SrCuO2 (Pnma), (101) surface, from the bulk band edges
functional: ML-HSE06
ionization potential: 4.21 eV

Ir(110) [Fm-3m]/CaF2(110) [Fm-3m] stack, fit 2
functional: ML-r2SCAN+rVV10
remark: this method failed a lab check
work per unit area to separate the interface into two free surfaces: 1.02 J m⁻²

monoclinic YbCo8CuGe8 (Cm, #8)
functional: ML-r2SCAN
bulk modulus B0: 158 GPa

orthorhombic In3Sn4Bi (Pmn21, #31)
functional: ML-r2SCAN
bulk modulus B0: 39.5 GPa

SrAl2O4 (P21), Cr on Al's site
functional: ML-HSE06
remark: further charges may be stable
(+1/0) defect level above the top of the valence band: 3.43 eV

monoclinic Rb2NpPu2Se6 (C2/m, #12)
functional: ML-r2SCAN+rVV10
predicted band gap Eg: 0.45 eV

MnPd(001) [P4/mmm]/BaSiN2(010) [Cmce] stack
functional: ML-r2SCAN+rVV10
remark: this method failed a lab check
work per unit area to separate the interface into two free surfaces: 0.77 J m⁻²

hexagonal Sr2Bi2O2Se3 (P63/mmc, #194)
functional: ML-r2SCAN
remark: without LO-TO splitting
highest optical phonon frequency at Γ: 598 cm-1

tetragonal Bi5Pd4Rh7S4(110) surface (P4/mmm, #123)
functional: ML-r2SCAN
fluorine adsorption energy calculated with the r²SCAN functional: -0.49 eV

Cs2LiAlF6 (R-3m), (01-12) surface
functional: ML-r2SCAN
ionization potential: 6.95 eV

La5Th5Ga4Co2 (I41/a)
functional: ML-r2SCAN
shear elastic modulus: 22.9 GPa

orthorhombic CsAgZrSe3 (Cmcm, #63)
functional: ML-HSE06
predicted band gap Eg: 1.13 eV